Estimates for ideal, clean interfaces

formula, theory, remark, work of separation [J m⁻²]
Co2FeSi(110) on MnAl(001), estimated r²SCAN+rVV10, -, 3.9
CaSb2O6(10-11) on ZrS2(0001), estimated r²SCAN+rVV10, -, 0.3
Nb2C(011) on Sn(110), estimated r²SCAN+rVV10, -, 2.3
Cmce CoGe2(201) on P3121 GeO2(10-10), estimated r²SCAN+rVV10, this method failed a lab check: work of separation, 2
Ni(111)/Al2SiO5(101) interface, estimated r²SCAN+rVV10, this method failed a lab check: a work of adhesion's change between two substrates, 1
YAg(110) on VH2(111), estimated r²SCAN+rVV10, -, 2.1
MgTiO3(01-12) on MgSiN2(010), estimated r²SCAN+rVV10, -, 3.4
P63/mmc TiSe(10-10) on P213 RhSi(100), estimated r²SCAN+rVV10, -, 1.5
Mo3Te4(10-11) on Sr3SiO(010), estimated r²SCAN+rVV10, this method failed a lab check: work of separation, 1.6
Cu2GeTe3(010) on Ti5Te4(100), estimated r²SCAN+rVV10, -, 0.4
Ta2Ni(110) on MgB2(10-11), estimated r²SCAN+rVV10, -, 4.6
YVO4(100) on TlBiS2(0001), estimated r²SCAN+rVV10, -, 0.3
ZrW2(110) on Ir3Ge7(110), estimated r²SCAN+rVV10, -, 4.4
P4/nmm Ta2Se(001) on R-3m RbTmO2(10-11), estimated r²SCAN+rVV10, this method failed a lab check: work of separation, 0.3
Cu(111) on VRh3(100), estimated r²SCAN+rVV10, -, 4.1
Pt2B(10-10) on ZrNi3(10-10), estimated r²SCAN+rVV10, -, 4.2
TmMg(100) on Bi(01-12), estimated r²SCAN+rVV10, -, 2
BeSe(110) on Gd3NbO7(100), estimated r²SCAN+rVV10, -, 1.6
HfRu(110) on Ti5Se4(110), estimated r²SCAN+rVV10, -, 2
CsCuO(010) on InI(010), estimated r²SCAN+rVV10, -, 0.5
Rh(001)/LaInO3(010) interface, estimated r²SCAN+rVV10, this method failed a lab check: a work of adhesion's change between two substrates, 2.4
SrMg2Sb2(10-11) on cubic GaN(100), estimated r²SCAN+rVV10, -, 2.4
Im-3 IrAs3(100) on Fm-3m KCl(100), estimated r²SCAN+rVV10, -, 0.2
Os(0001) on Si2N2O(010) (sinoite structure), estimated r²SCAN+rVV10, this method failed its lab check, 2.5